Estimated by a model fitted to DFT

Calculations on an extra, interstitial iron atom beside an extra, interstitial chlorine atom in 4H-SiC with ML-estimated HSE06 (remark: shallow levels aren't counted) yield a charge transition level (+2/+1) below the conduction band minimum of 1.75 eV.
With ML-predicted HSE06, we obtain for As on the O sublattice with one Zn atom in place of a host Ge atom as its nearest neighbour in α-quartz GeO2 (P3121) (remark: shallow levels aren't counted) a charge transition level (+2/+1) below the conduction band minimum of 3.43 eV.
With estimated HSE06, we obtain for substitutional Se on the O site and Y at a site normally held by Hf on neighbouring sites in monoclinic HfO2 (remark: shallow levels aren't counted) a transition level below conduction band (+7/+5) of 5.16 eV.
Calculations on the nearest-neighbour configuration of the C_i defect and a single Hf atom replacing C in C (Fd-3m) with ML-HSE06 (remark: shallow levels aren't counted) yield a depth of the +1/0 level below the CBM of 4.05 eV.
With ML-predicted HSE06, we obtain for a Nb_Zr substitution next to a Ti_Zr substitution in baddeleyite (ZrO2) (remark: shallow levels aren't counted) a CBM-referenced depth of ε(0/-1) of 1.21 eV.
With ML-HSE06, we obtain for a nearest-neighbor pair of Zr on the Si site and substitutional Sb on the Si sublattice in quartz (SiO2) (P3221) (remark: shallow levels aren't counted) a CBM-referenced depth of ε(+1/-1) of 3.25 eV.
With estimated HSE06, we obtain for C at an interstitial site paired with a single Cu interstitial at nearest-neighbour distance in α-Al2O3 (remark: shallow levels aren't counted) a transition level below conduction band (+2/+1) of 4.87 eV.
With ML-estimated HSE06, we obtain for carbon substituting for silicon paired with iron at a silicon site in beta-Si3N4 (P63/m) (remark: shallow levels aren't counted) a ε(+1/0) measured down from the conduction band edge of 5.31 eV.